formula, space group, method, high-frequency relative permittivity
Zn3As6O6N8, P-3, ML-r²SCAN, 4.09